trigonal NaK₂SmV₂O₈ (space group P3̄m1)
functional: ML-r2SCAN meta-GGA
Young's modulus: 70 GPa

Sc3AlN2 (space group P63/mmc)
functional: ML-DFT-LDA
Young's modulus: 244 GPa